Properties predicted by machine learning for materials that may not exist:

[ML-r²SCAN+rVV10] single-layer SnS on a Re (0001) electrode: unrelaxed work of separation = 2.66 J/m²
[ML-r²SCAN+rVV10] monolayer Bi2Se3 on 1T-TaS2: unrelaxed work of separation = 0.27 J/m²